{"compound": "6H-SiC (0001) covered by FeGe", "method": "ML-r²SCAN", "interface energy [J/m²]": 2.24}